Predictions of a model fitted to DFT for possibly hypothetical materials:

ML-r²SCAN gives a P3SbSi2Zn2(110) slab (C2) an ionization energy of 5.1 eV.
ML-r²SCAN predicts that an Ag7AsNdO8Te2V(001) slab (P2_1) (remark: 4f levels left out) has an ionization energy of 5.6 eV.
ML-r²SCAN gives a (010)-oriented surface of strontium gallium tantalum nitride Sr2GaTaN4 (Pmn2_1) an ionization energy of 2.7 eV.
ML-r²SCAN gives the (001) surface of Na2Se2O7 (P21) an ionization energy of 7.9 eV.
ML-r2SCAN+rVV10 predicts that the (001) surface of ThTeO4 (P2/m) has an ionization energy of 5.8 eV.
ML-r²SCAN predicts that a (11-20)-oriented surface of cesium lead hydride CsPbH3 (R3m) has an ionization energy of 4.5 eV.
ML-r²SCAN gives a (20-1)-oriented surface of potassium hafnium sulfide K2HfS3 (C2/m) an ionization energy of 4.2 eV.
ML-r2SCAN+rVV10 predicts that a (100)-oriented surface of mercury manganese sulfide Hg2MnS3 (Cmc2_1) has an ionization energy of 5.8 eV.
ML-r2SCAN+rVV10 gives an I2Pb2S(0001) slab (R-3m) an ionization energy of 6.2 eV.
ML-r2SCAN+rVV10 predicts that a t-lanthanum orthoniobate(001) slab has an ionization energy of 7.2 eV.
ML-r2SCAN+rVV10 predicts that the (101) surface of (SF3)(AlF4) (Pnma) has an ionization energy of 8.9 eV.
ML-r2SCAN+U gives the (2-1-12) surface of CrZrSbO6 (P-31c) an ionization energy of 5.9 eV.
ML-r²SCAN gives a (114)-oriented surface of Nd(OH)3 (neodymium trihydroxide) (I4_1/amd) (remark: 4f levels left out) an ionization energy of 5.7 eV.
ML-r²SCAN predicts that a B2BaKO6Y(11-20) slab (R3m) has an ionization energy of 5.0 eV.
ML-r2SCAN+rVV10 predicts that a (22-1)-oriented surface of cesium thulium bromide CsTmBr4 (C2/c) (remark: 4f levels left out) has an ionization energy of 6.9 eV.
ML-r²SCAN gives an Al8As7Hg2PSe2(01-18) slab (R3m) an ionization energy of 5.6 eV.
ML-r²SCAN gives a (20-21)-oriented surface of rubidium bismuth selenide RbBiSe2 (P6_3/mmc) an ionization energy of 4.5 eV.
ML-r²SCAN gives a C17H14O(013) slab (P-1) an ionization energy of 5.2 eV.
ML-r²SCAN gives the (101) surface of KReO4 (I41/a) an ionization energy of 7.1 eV.
ML-r2SCAN+U+rVV10 predicts that the (01-12) surface of NaRuF6 (R-3) has an ionization energy of 9.0 eV.
ML-r2SCAN+rVV10 predicts that the (010) surface of BaHf2ZnS6 (Pmc21) has an ionization energy of 6.0 eV.
ML-r²SCAN predicts that a (001)-oriented surface of K2CN2 (dipotassium cyanamide) (C2/m) has an ionization energy of 2.7 eV.
ML-r2SCAN+rVV10 predicts that the (11-20) surface of MgBiAsSe (R3m) has an ionization energy of 4.8 eV.
ML-r²SCAN predicts that a LaN3O3SrTa2(010) slab (Pm) has an ionization energy of 4.4 eV.
ML-r2SCAN+rVV10 gives a (011)-oriented surface of sodium indium bromide NaInBr4 (P2_1/c) an ionization energy of 7.4 eV.
ML-r2SCAN+rVV10 gives the (221) surface of Fr2HfGe2O6 (P4/mbm) an ionization energy of 4.0 eV.
ML-r²SCAN predicts that an Al4CdP4Se(11-20) slab (R3m) has an ionization energy of 5.8 eV.
ML-r²SCAN gives a Dy2GeO6Pd(001) slab (P4_2/mnm) (remark: 4f levels left out) an ionization energy of 5.4 eV.
ML-r²SCAN predicts that a (010)-oriented surface of zinc phosphide Zn7P10 (Fdd2) has an ionization energy of 5.1 eV.
ML-r²SCAN gives a (001)-oriented surface of calcium titanium chromium oxide Ca4Ti3CrO13 (Cm) an ionization energy of 5.8 eV.
ML-r²SCAN predicts that a F3Ga3OSe2(010) slab (Cc) has an ionization energy of 7.2 eV.
ML-r2SCAN+rVV10 gives the (10-10) surface of ScOF (P63/mmc) an ionization energy of 7.3 eV.